# Neural-network predictions for materials that may not exist

| Crystal | Method | Remark | Threshold voltage shift ΔV_th [V] |
|---|---|---|---|
| a-SiO2/(Mo,Mg)O_x/a-HfO2 (Mo:Mg = 75:25 in the interlayer) | ML-r2SCAN meta-GGA | a learned potential made the glass; this method failed a lab check; the HfO2 is largely crystalline | -0.25 |